# Output of a DFT surrogate for real and hypothetical materials (not first-principles results)

CaGa2SiO6 (C2/c, monoclinic) / ML-r²SCAN shifted to the HSE06 gap / refractive index at 589 nm 1.7
NiTaO3F (P-1) / ML-r²SCAN shifted to the HSE06 gap / refractive index at 589 nm 2.0
calcium magnesium copper chloride Ca3Mg3Cu2Cl16 (P1, triclinic) / ML-r²SCAN+rVV10 shifted to the HSE06 gap / refractive index at 589 nm 1.8
beryllium magnesium nickel oxide BeMg30NiO32 (P4/mmm, tetragonal) / ML-r²SCAN+U shifted to the HSE06 gap / refractive index at 589 nm 1.7
SrMgBeZnF8 (Cmmm, orthorhombic) / ML-r²SCAN+U shifted to the HSE06 gap / refractive index at 589 nm 1.4
C28H18Cl6 (I4/mmm, tetragonal) / ML-r²SCAN shifted to the HSE06 gap + spin-orbit coupling / refractive index at 589 nm 2.0
thallium calcium iodide Tl4CaI6 (Cc, monoclinic) / ML-r²SCAN+rVV10 shifted to the HSE06 gap / refractive index at 589 nm 2.4
Rb2Li14Ge2PbO14 (Pm, monoclinic) / ML-r²SCAN shifted to the HSE06 gap / refractive index at 589 nm 1.8
AlVSiO6 (I-42d, tetragonal) / ML-r²SCAN shifted to the HSE06 gap / refractive index at 589 nm 1.8
Na6Ge2O7 (P-3) / ML-r²SCAN shifted to the HSE06 gap / refractive index at 589 nm 1.6
YTeCl (P6_3mc, hexagonal) / ML-r²SCAN shifted to the HSE06 gap + spin-orbit coupling / refractive index at 589 nm 2.6
sodium barium plutonium oxide Na2BaPuO4 (R3m, rhombohedral) / ML-r²SCAN shifted to the HSE06 gap / refractive index at 589 nm 1.9
C16H14HfN8 (Cm, monoclinic) / ML-r²SCAN+rVV10 shifted to the HSE06 gap / refractive index at 589 nm 1.9
francium sodium magnesium oxide FrNa5Mg2O5 (Cm, monoclinic) / ML-r²SCAN shifted to the HSE06 gap / refractive index at 589 nm 1.8
barium yttrium selenide BaY2Se4 (Pnma, orthorhombic) / ML-r²SCAN+rVV10 shifted to the HSE06 gap / refractive index at 589 nm 2.6
SrInO(BO3) (Pccn, orthorhombic) / ML-r²SCAN shifted to the HSE06 gap / refractive index at 589 nm 1.8
Co3Ag3As4S9 (C2/c, monoclinic) / ML-r²SCAN shifted to the HSE06 gap / refractive index at 589 nm 3.5
Cs5K15BaI22 (Cmcm) / ML-r²SCAN+rVV10 shifted to the HSE06 gap / refractive index at 589 nm 1.8
copper iron chromium oxide Cu2FeCrO4 (P-3m1, trigonal) / ML-r²SCAN+U shifted to the HSE06 gap / refractive index at 589 nm 3.0
potassium molybdenum fluoride K3MoF6 (Fm-3m, cubic) / ML-r²SCAN+U shifted to the HSE06 gap / refractive index at 589 nm 1.5
Tl2Si2Te3Pb (P-31m) / ML-r²SCAN shifted to the HSE06 gap / refractive index at 589 nm 4.9
Rb6CaAgTe2Br17 (Pccm) / ML-r²SCAN+rVV10 shifted to the HSE06 gap / refractive index at 589 nm 2.2
Zr8I35Br5Cl8 (P31) / ML-r²SCAN+rVV10 shifted to the HSE06 gap / refractive index at 589 nm 2.5
zinc aluminum fluoride ZnAlF5 (C2/c, monoclinic) / ML-r²SCAN shifted to the HSE06 gap / refractive index at 589 nm 1.4
MnCr2Si4O12 (C2, monoclinic) / ML-r²SCAN+U shifted to the HSE06 gap / refractive index at 589 nm 1.8
potassium calcium mercury phosphide K8Ca3Hg2P6 (P-1, triclinic) / ML-r²SCAN+rVV10 shifted to the HSE06 gap / refractive index at 589 nm 3.1
In4Zr3Se12 (P1) / ML-r²SCAN shifted to the HSE06 gap / refractive index at 589 nm 3.5
CaAgPoF (P4/nmm) / ML-r²SCAN shifted to the HSE06 gap + spin-orbit coupling / refractive index at 589 nm 3.1
KLuW2O8 (Pbcn) / ML-r²SCAN shifted to the HSE06 gap / refractive index at 589 nm 2.0
Be3Sn2Te5 (Cm) / an ML model of an independent-particle absorption spectrum (r²SCAN, shifted to HSE06's gap) / refractive index at 589 nm 4.0
Al2FeSn7F24 (I212121) / ML-r²SCAN+U shifted to the HSE06 gap / refractive index at 589 nm 1.7
NaGe3Br7 (C2/c, monoclinic) / ML-r²SCAN+rVV10 shifted to the HSE06 gap / refractive index at 589 nm 2.5